Surrogate-model predictions

estimated hybrid DFT (HSE06) predicts that B on C's site next to Cd on Si's site in 4H-SiC in P63mc has a pairing energy (B_C^{×} + Cd_Si^{•} -> (B_C–Cd_Si)^{•}, positive if bound) of 1.68 eV. surrogate hybrid DFT (HSE06) predicts that a Li-on-Hf substitution paired with the H interstitial in baddeleyite-type HfO2 has a pairing energy (Li_Hf′ + H_i^{•} -> (Li_Hf–H_i)^{×}, positive if bound) of 1.11 eV.